Estimates, from a fitted model

-- ML-estimated formation enthalpy of BiSr [Fm-3m, #225] is -1.0 eV per atom
For the model, RbReS4 (I4_1/a, #88) gets an ML-estimated formation energy of -0.66 eV atom⁻¹.
yeah Bi3Pt has an ML-estimated formation enthalpy of -0.22 eV/atom
The room-temperature ML-estimated heat of formation of La4Pd3 comes to -0.83 eV/atom.